According to ML-DFT-r2SCAN, monoclinic Cd7 Pt4 Sr3 (space group C2/m) has a plasma frequency of 3.77 eV. According to an ML model of a learned potential, a-Si-Al-Y-O (cation ratio Si:Al:Y = 74:15:11) has a density of 2.55 g/cm³. According to ML-DFT-r2SCAN, Pt at infinite dilution in fcc Rh has a heat of solution from its element of -0.08 eV. According to ML-HSE06 + SOC, In0.875Al0.125As0.875Sb0.125/In0.125Ga0.875Sb on InAs(001) (remark: this method failed a lab check) has a hole barrier from the first layer into the second of -0.58 eV. At the ML-DFT-r2SCAN level, monoclinic F1 Hf1 O4 P1 (space group C2/m) (remark: without LO-TO splitting) shows a highest zone-center phonon of 1158 cm⁻¹. According to ML-DFT-r2SCAN, orthorhombic Ag4 Pt5 S1 (space group Pnma) has a phonon-limited resistivity at 300 K of 17.3 μΩ cm. According to ML-r2SCAN+rVV10, VC(001) with a Pt(001) overlayer (remark: this method failed a lab check) has a work of separation of 3.25 J/m². According to ML-DFT-r2SCAN, a dilute Zn solute in Pt (space group Fm-3m) has a heat of solution from its element of -1.56 eV. According to ML-r2SCAN+rVV10, amorphous barium-titanium-selenium (33 at.% Ba, 23 at.% Ti and 44 at.% Se) (remark: a learned potential made the glass) has a formation energy of -1.41 eV/atom. According to ML-r2SCAN+rVV10, bilayer Ca(OH)2 (remark: this method failed a lab check) has a work of separation of 0.461 J/m². According to ML-DFT-r2SCAN, trigonal Cr2 Cs1 Nd1 Se8 (space group P-3) has a hole mass of 1.33 m_e. At the ML-DFT-r2SCAN level, monoclinic Co3 Ni1 Si4 (space group P2₁) shows a formation energy of -0.47 eV per atom.